These calculated values have been blurred a little, so none is exact

S in place of one N atom beside Li replacing an Al atom in w-AlN was studied in approximate HSE06, where its +1/0 thermodynamic level (from VBM) equals 0.12 eV. Within approximate HSE06, the As monovacancy in the first coordination shell of Be at a site normally held by Ga in zinc-blende GaAs (remark: the host may rearrange around Be_Ga–v_As(-2)) is found to have a ε(0/-2) − E_V of 1.19 eV. The Ti_Hf-V_Si pair in hafnon (HfSiO4) was studied in approximate HSE06 (remark: the host may rearrange around Ti_Hf–v_Si(+1); a lower state of Ti_Hf–v_Si(+1) may be missing; Ti_Hf–v_Si can rearrange into a lower defect), where its E(+1/-1) − E_VBM equals 2.26 eV. Within approximate HSE06, a single Hf vacancy immediately neighbouring interstitial H in polar orthorhombic HfO2 is found to have a transition level above valence band (-1/-3) of 1.73 eV. Substitutional La on the Zr sublattice next to N in place of one O atom in ZrSiO4 (I41/amd) was studied in approximate HSE06, where its transition level for -1/-2 relative to the VBM equals 3.36 eV. The nearest-neighbour pair of one C atom in place of a host O atom and Hf at a site normally held by Si in low quartz (SiO2) was studied in approximate HSE06 (remark: C_O–Hf_Si(+4) can rearrange into a lower defect; C_O–Hf_Si(+4) has rearranged away from the named sites; C_O–Hf_Si(+4) may not be converged; C_O–Hf_Si(+3) has rearranged away from the named sites; C_O–Hf_Si(+3) may not be converged; the host may rearrange around C_O–Hf_Si(+3); the host may rearrange around C_O–Hf_Si(+4)), where its position of the +4/+3 level above the VBM equals 0.77 eV. A nearest-neighbor pair of the yttrium vacancy and silicon at an yttrium site in bixbyite Y2O3 was studied in approximate HSE06 (remark: Si_Y–v_Y(+2) can rearrange into a lower defect; the host may rearrange around Si_Y–v_Y(+2); a lower state of Si_Y–v_Y(+2) may be missing; the host may rearrange around Si_Y–v_Y(+1)), where its +2/+1 ionization level above the VBM equals 0.71 eV. Within approximate HSE06, B substituting for Si and a single O atom replacing N side by side in orthorhombic Si2N2O is found to have a ε(0/-2) referenced to the valence band edge of 5.04 eV. N on O's site next to interstitial H in corundum (Al2O3) was studied in approximate HSE06, where its ε(0/-2) above the valence band maximum equals 7.07 eV. Within approximate HSE06, the Te_Si-V_Si complex in diamond cubic Si (Fd-3m) is found to have a 0/-1 thermodynamic level (from VBM) of 1.23 eV. Within approximate HSE06, Y on Hf's site in Hf0.5Zr0.5O2 in hafnia's polar orthorhombic form, with Hf and Zr in alternate (001) planes (remark: the host may rearrange around Y_Hf(+1)) is found to have a transition level above valence band (+1/0) of 1.15 eV. Zn at a Ga site beside Be on the Ga site in In0.5Ga0.5As, with In and Ga in alternate (001) planes (the real alloy is mostly random) was studied in approximate HSE06 (remark: at or just beyond a band edge in HSE06), where its ε(0/-2) referenced to the valence band edge equals -0.47 eV.